Approximate values from a learned model for possibly hypothetical materials (not calculations).

Within ML-DFT-r2SCAN, amorphous SiO2/HfO2 with an oxide layer of 75% Mo and 25% Cs (remark: a learned potential made the glass; this method failed a lab check; the HfO2 is largely crystalline) is found to have a change in threshold voltage of -0.918 V.